Learned estimates of DFT results.

With ML-r2SCAN+U, we obtain for CuCdCoF6 (C2/c) a cv at 298 K of 0.560 kJ/(kg K).